Surrogate-model predictions

Compound  Theory  Remark  Separation work [J/m2]
cubic MgAu(110) covered by cubic LaZn(110)  surrogate r2SCAN+rVV10  -  1.86
R-3m Ba2NF(01-12) on F-43m ZnSe(111)A  surrogate r2SCAN+rVV10  -  0.57
hcp osmium(10-11) covered by orthorhombic Cu3Sn(100)  surrogate r2SCAN+rVV10  -  4.45
hexagonal technetium(0001) covered by orthorhombic iron carbide (110)  surrogate r2SCAN+rVV10  -  4.83
orthorhombic Cu3Sn(021) covered by bcc sodium(100)  surrogate r2SCAN+rVV10  -  1.26
perovskite neodymium scandate (100) covered by cubic ceria(110)  surrogate r2SCAN+rVV10  -  1.91
P-3m1 Ti2O(01-11) on P63/mmc Os(0001)  surrogate r2SCAN+rVV10  -  4.83
cubic carbon(111) covered by cubic thallium hexachloroplatinate (111)  surrogate r2SCAN+rVV10  -  0.33
Pnma CoB(110) on Pm-3m YPt3(100)  surrogate r2SCAN+rVV10  -  4.27
cubic calcium(111) covered by cubic zirconium carbide (100)  surrogate r2SCAN+rVV10  -  1.74
monoclinic ditellurium pentoxide (100) covered by L12 VRh3(111)  surrogate r2SCAN+rVV10  this method failed a lab check: work of separation  2.94
orthorhombic Pt2Ge3(201) covered by cubic V3Sn(100)  surrogate r2SCAN+rVV10  -  3.19
WC-type zirconium monotelluride (11-20) covered by monoclinic tantalum trisulfide (10-1)  surrogate r2SCAN+rVV10  -  0.71
bcc chromium(111) covered by rhombohedral diyttrium carbide (0001)  surrogate r2SCAN+rVV10  -  2.24
X1-La2SiO5(100) covered by tetragonal calcium molybdate (001)  surrogate r2SCAN+rVV10  -  0.8
hexagonal nickel arsenide (10-10) covered by fcc rhodium(111)  surrogate r2SCAN+rVV10  -  3.13